Rough figures, taken from calculations and perturbed at random.

Turning to the Na$_{\mathrm{i}}$–C$_{\mathrm{O}}$ complex in α-quartz silicon dioxide, the approximate HSE06 binding energy (positive if they attract) (Fermi level at mid-gap) amounts to about 0.61 eV.
We report the approximate HSE06 binding energy (positive if they attract) (Be_B(-1) + v_N(+1) → Be_B–v_N(0)) for the V$_{\mathrm{N}}$–Be$_{\mathrm{B}}$ complex in boron nitride (BN) (F$\bar{4}$3m) (remark: v_N can rearrange into a lower defect) as about 1.05 eV.
Approximate HSE06 puts the binding energy (positive if they attract) (Fermi level at the conduction band's bottom) for the V$_{\mathrm{O}}$–V$_{\mathrm{In}}$ complex in c-indium(III) oxide at about 3.0 eV.
For the binding energy (positive if they attract) (Al_Mg(+1) + Ti_Mg(+1) → Al_Mg–Ti_Mg(+2)) for Al on Mg's site next to Ti on Mg's site in MgO (Fm-3m), the approximate r²SCAN value is about -0.2 eV.
Applied to Ga on Si's site next to interstitial H in α-quartz SiO2 (P3221), approximate HSE06 gives the binding energy (positive if they attract) (Fermi level at mid-gap) as about 2.2 eV.
For the F$_{\mathrm{O}}$–F$_{\mathrm{O}}$ complex in α-aluminum oxide, we find the approximate HSE06 binding energy (positive if they attract) (Fermi level at the valence band's top) to be -0.37 eV.
We report the approximate r²SCAN binding energy (positive if they attract) (Sr_Hf(-2) + v_O(0) → Sr_Hf–v_O(-2)) for the V$_{\mathrm{O}}$–Sr$_{\mathrm{Hf}}$ complex in ferroelectric orthorhombic hafnia as 0.41 eV.
Approximate PBE0 puts the binding energy (positive if they attract) (v_F(+1) + H_i(-1) → v_F–H_i(0)) for the H$_{\mathrm{i}}$–V$_{\mathrm{F}}$ complex in fluorite calcium fluoride (remark: the atom fills the vacancy) at 2.9 eV.
The approximate HSE06 prediction for the binding energy (positive if they attract) (Fermi level at mid-gap) of the Ge$_{\mathrm{C}}$–Ge$_{\mathrm{C}}$ complex in diamond (carbon) is -2.5 eV.
